Machine-learning estimates, not calculations

We ran ML-predicted HSE06 on the H–N complex (H_i–N_i) in theta-alumina (remark: shallow levels aren't counted) and found that its E(3+/2+) - E_VBM is 0.04 eV. When the Cu–F complex (Cu_i–F_i) in 4H-silicon carbide in P63mc is calculated with ML-predicted HSE06 (remark: shallow levels aren't counted), the E(2+/0) - E_VBM is 0.52 eV. When N on O's site next to interstitial Mn in monoclinic HfO2 in P21/c is calculated with surrogate HSE06 (remark: shallow levels aren't counted), the E(3+/2+) - E_VBM is 1.56 eV. We ran surrogate HSE06 on the F–Ni complex (F_i–Ni_i) in hexagonal gallium nitride (remark: shallow levels aren't counted) and found that its E(+/0) - E_VBM is 1.3 eV. When Mg on In's site next to interstitial Na in bixbyite In2O3 in Ia-3 is calculated with ML-predicted HSE06 (remark: shallow levels aren't counted), the E(+/0) - E_VBM is 0.37 eV. When the As–Br complex (AsN–BrN) in 2H-aluminum nitride is calculated with surrogate HSE06 (remark: shallow levels aren't counted), the E(3+/2+) - E_VBM is 0.55 eV. We ran ML-predicted HSE06 on the As–P complex (AsO–PSi) in α-quartz silica (remark: shallow levels aren't counted) and found that its E(+/0) - E_VBM is 2.36 eV. We ran ML-predicted HSE06 on the Be–Cu complex (BeHf–CuZr) in ordered Hf0.5Zr0.5O2 in Pc (modeled as an ordered alloy) (remark: shallow levels aren't counted) and found that its E(−/2−) - E_VBM is 1.61 eV. We ran surrogate HSE06 on interstitial C next to interstitial Na in C in Fd-3m (remark: shallow levels aren't counted) and found that its E(+/0) - E_VBM is 2.4 eV. We ran ML-HSE06 on the C–vacancy complex (CLa–VLa) in hexagonal lanthanum oxide (remark: shallow levels aren't counted) and found that its E(6−/8−) - E_VBM is 4.79 eV. We ran surrogate HSE06 on the Sn–Ni complex (Sn_Ga–Ni_i) in beta-gallium oxide in C2/m (remark: shallow levels aren't counted) and found that its E(2+/+) - E_VBM is 2.74 eV. We ran ML-estimated HSE06 on Ba on Hf's site next to interstitial K in HfSiO4 in I41/amd (remark: shallow levels aren't counted) and found that its E(+/−) - E_VBM is 1.24 eV. We ran surrogate HSE06 on interstitial Mn next to interstitial Mn in diamond cubic Si in Fd-3m (remark: shallow levels aren't counted) and found that its E(2+/+) - E_VBM is 0.69 eV. When Mo on Si's site next to P on Si's site in Si2N2O in Cmc21 is calculated with ML-HSE06 (remark: shallow levels aren't counted), the E(0/−) - E_VBM is 4.93 eV. When the Hf–Ti complex (HfGe–TiGe) in hexagonal germanium dioxide is calculated with ML-predicted HSE06 (remark: shallow levels aren't counted), the E(+/0) - E_VBM is 0.59 eV. We ran ML-estimated HSE06 on the W–Cr complex (W_Zr–Cr_i) in m-zirconia (remark: shallow levels aren't counted) and found that its E(0/−) - E_VBM is 4.55 eV.